formula  symmetry  system  theory  remark  result
Np5GeSb4  I4/m  -  ML-r2SCAN+rVV10  -  modulus of rigidity 36.7 GPa
ZrDy2O5  Cmcm  interstitial H atom  ML-HSE06  further charges may be stable; 4f levels left out  transition level ε(+/0) measured from the VBM 4.07 eV
amorphous Se40Si32Ga22Ge6  -  -  ML-HSE06  a learned potential made the glass  estimated bandgap without tail states 2.12 eV
LiTaO3(11−20) covered by Al(111)  -  -  ML-r2SCAN+rVV10 with HSE06 band edges  -  n-type Schottky barrier height 0.81 eV
TlYHgTe3  Cmcm  Te migration by the interstitial mechanism, path: the easiest  ML-r2SCAN+rVV10 on a learned potential's paths  -  E_mig 0.38 eV
Hf0.5Zr0.5O1.71N0.19/4H-SiC  -  -  ML-r2SCAN with hybrid band edges  a learned potential made the glass; this method failed a lab check  conduction-band offset ΔEc (insulator relative to the semiconductor) 0.29 eV
Ge0.5Si0.5–GaSb0.625As0.375 heterointerface (substrate: InAs0.25P0.75(001))  -  -  ML-HSE06 + spin-orbit coupling  this method failed a lab check  valence band step from the second layer to the first layer -0.04 eV
BL La2GeI2 (SG #166)  -  -  ML-r2SCAN+rVV10  this method failed a lab check  W_sep 0.197 J/m2
Fm-3m ScN(100) on Fddd SrN6(001)  -  -  ML-r2SCAN+rVV10 with HSE06 band edges  -  valence band step from the substrate to the film 2.93 eV
LuTaO4 (lutetium orthotantalate)  C2/c  Zr-on-Lu substitution  ML-r2SCAN with HSE06 band edges  further charges may be stable  transition level ε(+/0) measured from the VBM 4.88 eV
TaIr3 on InGaP2(001)  -  -  ML-r²SCAN  -  specific interfacial energy 0.89 J/m2
VBaSe4  Pna21  (010) slab  ML-r²SCAN  -  IP 4.90 eV
SnPdCu2O4  I-42m  -  ML-r²SCAN  -  estimated band gap 0.00 eV
CaO2(001) (I4/mmm)/InP(111)A (F-43m) heterointerface, lattice match 2  -  -  ML-r2SCAN+rVV10 with HSE06 band edges  -  valence band step from the substrate to the film -1.45 eV
BiSm3O6  I213  temperature: 300  ML-r²SCAN  -  isotope-pure κph at T = 300 K, averaged over directions (BTE, r2SCAN) 2.03 W m⁻¹ K⁻¹
film of SrGe on AlGaN2(000-1)  -  -  ML-r2SCAN with HSE06 band edges  this method failed a lab check  n-type Schottky barrier height 2.47 eV